These calculated values have been blurred a little, so none is exact.

Based on approximate r2SCAN+rVV10 with HSE06 band edges, the valence-band offset (MoSTe minus PtS2) for PtS2 on MoSTe (remark: this method failed a lab check: barrier for holes) is estimated at 2.53 eV.
Estimated valence-band offset (HfSeS minus LaOCl) for a bilayer with lanthanum oxychloride on top of HfSeS (remark: this method failed a lab check: barrier for holes) (approximate r2SCAN+rVV10 with HSE06 band edges): about 2.2 eV.
What does approximate r2SCAN+rVV10 with HSE06 band edges give for the valence-band offset (HfNBr minus Cu2WS4) of Cu2WS4 on HfNBr (remark: this method failed a lab check: barrier for holes)? -0.65 eV.
Result for a bilayer with WSTe on top of tungsten disulfide (remark: this method failed a lab check: barrier for holes), approximate r2SCAN+rVV10 with HSE06 band edges level, valence-band offset (WS2 minus WSTe): about -1.3 eV.
Based on approximate r2SCAN+rVV10 with HSE06 band edges, the valence-band offset (PtO2 minus BiTeCl) for a bilayer with bismuth tellurochloride on top of platinum dioxide (remark: this method failed a lab check: barrier for holes) is estimated at -1.36 eV.
Using approximate r2SCAN+rVV10 with HSE06 band edges, we find that the valence-band offset (MoSTe minus HfS3) for a bilayer with hafnium trisulfide on top of MoSTe (remark: unreliable, as it has next to no gap; this method failed a lab check: barrier for holes) is 1.93 eV.
For a bilayer with hafnium triselenide on top of BiITe (remark: this method failed a lab check: barrier for holes), we find the approximate r2SCAN+rVV10 with HSE06 band edges valence-band offset (BiITe minus HfSe3) to be 0.0 eV.
Within approximate r2SCAN+rVV10 with HSE06 band edges, the valence-band offset (HfSe2 minus MoS2) for MoS2 on HfSe2 (remark: this method failed a lab check: barrier for holes) comes to about 0.47 eV.
The approximate r2SCAN+rVV10 with HSE06 band edges result for the valence-band offset (Mo0.25W0.75Te2 minus WTe2) of a bilayer with tungsten ditelluride on top of Mo0.25W0.75Te2 (remark: this method failed a lab check: barrier for holes) is 0.07 eV.
Result for a bilayer with gallium(II) sulfide on top of WTeS (remark: this method failed a lab check: barrier for holes), approximate r2SCAN+rVV10 with HSE06 band edges level, valence-band offset (WTeS minus GaS): 1.13 eV.
For a bilayer with WTeS on top of palladium diselenide (remark: this method failed a lab check: barrier for holes), we find the approximate r2SCAN+rVV10 with HSE06 band edges valence-band offset (PdSe2 minus WTeS) to be about -0.1 eV.
For a bilayer with MoSeTe on top of Mo0.5W0.5Te2 (remark: this method failed a lab check: barrier for holes), we find the approximate r2SCAN+rVV10 with HSE06 band edges valence-band offset (Mo0.5W0.5Te2 minus MoSeTe) to be 0.08 eV.
For a bilayer with zirconium diselenide on top of tungsten ditelluride (remark: unreliable, as it has next to no gap; this method failed a lab check: barrier for holes), we find the approximate r2SCAN+rVV10 with HSE06 band edges valence-band offset (WTe2 minus ZrSe2) to be 1.11 eV.
Modelling a bilayer with Mo0.75W0.25S2 on top of MoSi2N4 (remark: this method failed a lab check: barrier for holes) with approximate r2SCAN+rVV10 with HSE06 band edges, one finds that the valence-band offset (MoSi2N4 minus Mo0.75W0.25S2) is 0.11 eV.
